We used a machine-learned model to estimate what the named method would give for every value below; these are not calculations or measurements. Some random noise has been added.

Q: What is the surrogate HSE06 pairing energy for neutral defects (> 0 is attractive) for the Cl–Cl complex (Cl_i–Cl_O) in hexagonal La2O3 (P-3m1)? A: 2.97 eV.
If you need the relaxed work of adhesion for the Rh(001)/zircon-type ZrSiO₄(101) interface with Ti at 12.7 atoms per nm² (remark: not checked against measurements), surrogate r²SCAN gives about 2.3 J m⁻².
We consider an extra S atom between lattice sites at the interface that Ge(001) forms with TiB₂ (remark: an idealized interface), for which the surrogate r²SCAN segregation energy per dopant atom is -3.3 eV.
Within the surrogate HSE06 approximation, the Eb for neutral defects (positive if bound) for Mg on Al's site next to Zr on Al's site in wurtzite AlN (P63mc) takes the value 4.71 eV.
For a system consisting of substitutional Zr paired with Pd in an interstitial position in diamond-cubic Ge (Fd-3m, cubic), the surrogate HSE06 binding energy (positive if they attract) (between neutral defects) is about 1.8 eV.
Applied to a cluster of one Al and three In substituted next to a vacancy in diamond-cubic germanium (Fd-3m), surrogate HSE06 gives the cluster binding energy (isolated neutral vacancy and dopants minus the neutral cluster) as 3.8 eV.
